Surrogate-model predictions

With ML-predicted r²SCAN+rVV10, we obtain for cubic V3Si (110) deposited on cubic C (111) (remark: this method failed a lab check: work of separation) a work of separation of 6.1 J/m^2.
Calculations on hexagonal Nd2O3 (01-11) deposited on rhombohedral Bi2Te3 (0001) with ML-predicted r²SCAN+rVV10 yield a work of separation of 0.4 J/m^2.
Calculations on α-Ti3SiC2 (0001) deposited on CsCl-type ThTe (111) with ML-predicted r²SCAN+rVV10 yield a work of separation of 3.2 J/m^2.
Calculations on Pt (001) on top of S-terminated 211 MAX-type Ti2SC (0001) with ML-predicted r²SCAN+rVV10 (remark: this method has passed no lab check, and failed one on pairs that react) yield a work of separation of 2.3 J/m^2.
Calculations on Pm-3n Nb3Au(110) on F-43m InAs(110) with ML-predicted r²SCAN+rVV10 (remark: this method failed a lab check: work of separation) yield a work of separation of 2.7 J/m^2.
With ML-predicted r²SCAN+rVV10, we obtain for I-42d AgGaS2(103) on Ibam SiSe2(100) a work of separation of 0.2 J/m^2.
With ML-predicted r²SCAN+rVV10, we obtain for P-3m1 TiSe2(0001) on P63mc KSnAs(10-10) (remark: this method failed a lab check: work of separation) a work of separation of 0.6 J/m^2.
With ML-predicted r²SCAN+rVV10, we obtain for cubic CdSe (100) deposited on orthorhombic Rh2S3 (100) a work of separation of 1 J/m^2.
With ML-predicted r²SCAN+rVV10, we obtain for P63mc Ru7B3(11-20) on Pm-3m HfRu(110) a work of separation of 5.3 J/m^2.
Calculations on orthorhombic ZrSi (010) deposited on rhombohedral MoS2 (0001) with ML-predicted r²SCAN+rVV10 (remark: this method failed a lab check: work of separation) yield a work of separation of 0.4 J/m^2.
With ML-predicted r²SCAN+rVV10, we obtain for Im-3m Mo(110) on P3221 CaIr2P2(0001) (remark: this method failed a lab check: work of separation) a work of separation of 3.6 J/m^2.
With ML-predicted r²SCAN+rVV10, we obtain for hexagonal LaGa2 (0001) deposited on B2 TbMg (100) a work of separation of 2.4 J/m^2.
With ML-predicted r²SCAN+rVV10, we obtain for hexagonal Pt2Si3 (0001) deposited on cubic MgAu (111) a work of separation of 2.1 J/m^2.
Calculations on tetragonal HfH2 (101) deposited on hcp Er (0001) with ML-predicted r²SCAN+rVV10 yield a work of separation of 2.3 J/m^2.
Calculations on P63/mmc Tl(10-11) on Pbcn AlTaO4(010) with ML-predicted r²SCAN+rVV10 (remark: this method failed a lab check: work of separation) yield a work of separation of 0.6 J/m^2.
With ML-predicted r²SCAN+rVV10, we obtain for cubic AlAs (100) deposited on tetragonal ZnGa2Se4 (100) a work of separation of 1.4 J/m^2.
Calculations on AgMg (110) on top of antifluorite-type Li2O (111) with ML-predicted r²SCAN+rVV10 (remark: this method failed a lab check: a work of adhesion's change between two substrates) yield a work of separation of 0.6 J/m^2.
Calculations on I4/m Nb5Se4(100) on Fm-3m SrF2(110) with ML-predicted r²SCAN+rVV10 (remark: this method failed a lab check: work of separation) yield a work of separation of 0.3 J/m^2.
Calculations on perovskite LaLuO3 (001) deposited on tetragonal LaOF (100) with ML-predicted r²SCAN+rVV10 yield a work of separation of 1.3 J/m^2.
With ML-predicted r²SCAN+rVV10, we obtain for P63/mmc Ti2AlN(10-10) on Cmcm NbB(010) a work of separation of 2.5 J/m^2.
With ML-predicted r²SCAN+rVV10, we obtain for Fm-3m Al(100) on Fd-3m LaRh2(111) a work of separation of 2.9 J/m^2.
With ML-predicted r²SCAN+rVV10, we obtain for Pnma Ca2Ge(001) on I-42d SiO2(100) a work of separation of 3.1 J/m^2.
With ML-predicted r²SCAN+rVV10, we obtain for orthorhombic Sr2Sn (001) deposited on cubic KCl (100) a work of separation of 0.3 J/m^2.
Calculations on hexagonal Zr (0001) deposited on trigonal Ta2C (0001) with ML-predicted r²SCAN+rVV10 yield a work of separation of 5 J/m^2.